Machine-learning estimates, not calculations

Formula  Space group  Case  Functional  Remark  Result
ZrO2  -  diffusing Sb interstitials carrying total charge +3, monoclinic  estimated HSE06  -  migration barrier 2.37 eV
Hf0.5Zr0.5O2 in hafnia's polar orthorhombic form, with Hf and Zr in alternate (001) planes  -  Ge occupying one Hf site next to As on the Hf sublattice  ML-predicted HSE06  shallow levels aren't counted  thermodynamic -1/-3 level above the valence band 4.32 eV
zinc-blende GaP  -  S on P's site next to Y on Ga's site  ML-HSE06  -  binding energy for E_F pinned at the valence band's top 0.24 eV
zinc-blende BAs  -  interstitially diffusing Pd, q = +2  estimated r2SCAN  -  hopping barrier for long-range diffusion 1.43 eV
polar orthorhombic HfO2  -  complex of a N_O substitution and S at an O site  estimated HSE06  -  stabilization energy of the pair in N_O(-1) + S_O(+2) → N_O–S_O(+1) 1.8 eV
LiTaO3  -  Cd interstitial in the 0 charge state, rhombohedral  ML-predicted HSE06  -  hopping barrier for long-range diffusion 0.94 eV
α-Al2O3  -  As on Al's site next to Br on O's site  estimated HSE06  shallow levels aren't counted  ε(+3/+2) above the valence band maximum 3.28 eV
rutile GeO2  P42/mnm  iron atom occupying a germanium site next to a sodium interstitial  surrogate HSE06  shallow levels aren't counted  ε(+2/+1) − E_V 0.35 eV
SnO  -  Ta on interstitial sites carrying total charge +5, tetragonal  ML-predicted r2SCAN  -  hopping barrier for long-range diffusion 1.44 eV
SiC  F-43m  vacancy-mediated Re_Si (V_Si partner) in charge state -1, 3C  ML-estimated r2SCAN  -  migration energy 4.23 eV
h-BN  P63/mmc  first-neighbour pair formed by Be substituting for B and a single In atom replacing B  estimated HSE06  shallow levels aren't counted  position of the 0/-1 level above the VBM 1.75 eV
zinc-blende SiGe  -  interstitial Fe next to interstitial O, an ordered alloy  ML-estimated HSE06  -  neutral-state association energy 0.39 eV